Estimates for ideal, clean interfaces

PaIr3(110) deposited on InGaAs2(112) [zincblende (110)]
functional: estimated r2SCAN+rVV10
remark: this method failed a lab check: work of separation
work of separation: 3.34 J/m²

BaBiO3(111) deposited on LaYO3(001)
functional: estimated r2SCAN+rVV10
work of separation: 2.18 J/m²

hexagonal Co(0001) deposited on MgAg(110)
functional: estimated r2SCAN+rVV10
work of separation: 2.77 J/m²

AgMg(110) coating on HfO2(001) (baddeleyite type)
functional: estimated r2SCAN+rVV10
remark: this method failed a lab check: a work of adhesion's change between two substrates
work of separation: 1.19 J/m²